Estimates for ideal, clean interfaces

ML-estimated r2SCAN+rVV10 predicts that a Cu<sub>3</sub>Au(111)/CuAl2-type Ta<sub>2</sub>Si(112) stack (remark: this method has passed no lab check, and failed one on pairs that react) has a reversible work per unit area to separate the interface into two free surfaces of 3.24 J/m2. ML-estimated r2SCAN+rVV10 gives the cubic SrMg(111)/rhombohedral NiCl<sub>2</sub>(0001) interface (remark: this method failed a lab check: work of separation) a work per unit area to separate the interface into two free surfaces of 0.47 J/m2. ML-estimated r2SCAN+rVV10 predicts that the rock-salt CdO(100)/monoclinic Ga<sub>4</sub>GeO<sub>8</sub>(20-1) interface has a work per unit area to separate the interface into two free surfaces of 0.47 J/m2. ML-estimated r2SCAN+rVV10 predicts that the hexagonal SrPd<sub>5</sub>(0001)/tetragonal TaO<sub>2</sub>(110) interface has a work per unit area to separate the interface into two free surfaces of 1.92 J/m2. ML-estimated r2SCAN+rVV10 predicts that a Ce(001)/TiO<sub>2</sub>(100) (rutile type) stack (remark: this method failed a lab check: a work of adhesion's change between two substrates) has a reversible work per unit area to separate the interface into two free surfaces of 2.08 J/m2. ML-estimated r2SCAN+rVV10 gives the cubic ThN(100)/cubic YZn(110) interface a work per unit area to separate the interface into two free surfaces of 1.72 J/m2. ML-estimated r2SCAN+rVV10 predicts that the tetragonal CuInS<sub>2</sub>(110)/tetragonal LaOF(100) interface has a work per unit area to separate the interface into two free surfaces of 1.22 J/m2. ML-estimated r2SCAN+rVV10 predicts that the cubic TiC(100)/tetragonal Ba<sub>2</sub>HfS<sub>4</sub>(001) interface (remark: this method failed a lab check: work of separation) has a work per unit area to separate the interface into two free surfaces of 0.58 J/m2. ML-estimated r2SCAN+rVV10 gives P42/mnm IrO2(110) on Fm-3m ScSe(100) a work per unit area to separate the interface into two free surfaces of 3.56 J/m2. ML-estimated r2SCAN+rVV10 predicts that the fluorite-type DyH<sub>2</sub>(110)/tetragonal CuMnAs(001) interface has a work per unit area to separate the interface into two free surfaces of 2.15 J/m2. ML-estimated r2SCAN+rVV10 predicts that I4/mmm NbPd3(112) on I41md TaP(001) has a work per unit area to separate the interface into two free surfaces of 4.62 J/m2. ML-estimated r2SCAN+rVV10 gives the rhombohedral PdCoO<sub>2</sub>(0001)/rhombohedral MgB<sub>9</sub>N(0001) interface (remark: this method failed a lab check: work of separation) a work per unit area to separate the interface into two free surfaces of 5.27 J/m2. ML-estimated r2SCAN+rVV10 predicts that the α-V<sub>3</sub>S(101)/orthorhombic Si<sub>2</sub>N<sub>2</sub>O(110) interface (remark: this method failed a lab check: work of separation) has a work per unit area to separate the interface into two free surfaces of 2.82 J/m2. ML-estimated r2SCAN+rVV10 gives the orthorhombic Cu<sub>2</sub>SnTe<sub>3</sub>(101)/zircon-type CaCrO<sub>4</sub>(100) interface (remark: this method failed a lab check: work of separation) a work per unit area to separate the interface into two free surfaces of 0.51 J/m2. ML-estimated r2SCAN+rVV10 predicts that the orthorhombic KO(010)/monoclinic Cu<sub>2</sub>SnS<sub>3</sub>(010) interface has a work per unit area to separate the interface into two free surfaces of 0.69 J/m2. ML-estimated r2SCAN+rVV10 predicts that Fm-3m Cu(110) on Cmcm SrSn(010) has a work per unit area to separate the interface into two free surfaces of 1.55 J/m2. ML-estimated r2SCAN+rVV10 gives P63/mmc Ta2AlC(0001) on P4/mmm NbRu(110) a work per unit area to separate the interface into two free surfaces of 5.7 J/m2. ML-estimated r2SCAN+rVV10 predicts that the cubic TaN(100)/monoclinic LaTaO<sub>4</sub>(001) interface (remark: this method failed a lab check: work of separation) has a work per unit area to separate the interface into two free surfaces of 1.12 J/m2. ML-estimated r2SCAN+rVV10 gives the cubic Laves phase ScNi<sub>2</sub>(111)/hexagonal TaB<sub>2</sub>(0001) interface a work per unit area to separate the interface into two free surfaces of 5.09 J/m2. ML-estimated r2SCAN+rVV10 predicts that P41212 Ti5Si4(100) on I41md NbP(101) has a work per unit area to separate the interface into two free surfaces of 3.9 J/m2. ML-estimated r2SCAN+rVV10 predicts that the hexagonal VP(10-10)/fcc Pd(100) interface has a work per unit area to separate the interface into two free surfaces of 3.72 J/m2. ML-estimated r2SCAN+rVV10 gives a RuAl(110)/Ta-terminated aluminium diboride-type TaB<sub>2</sub>(0001) stack (remark: this method has passed no lab check, and failed one on pairs that react) a reversible work per unit area to separate the interface into two free surfaces of 5.27 J/m2. ML-estimated r2SCAN+rVV10 predicts that an Al<sub>3</sub>Sc(111)/fluorite-type NiSi<sub>2</sub>(111) stack (remark: this method has passed no lab check, and failed one on pairs that react) has a reversible work per unit area to separate the interface into two free surfaces of 2.16 J/m2. ML-estimated r2SCAN+rVV10 predicts that Ti(0001) on TiN(110) (rock salt structure) (remark: this method has passed no lab check, and failed one on pairs that react) has a reversible work per unit area to separate the interface into two free surfaces of 4.6 J/m2.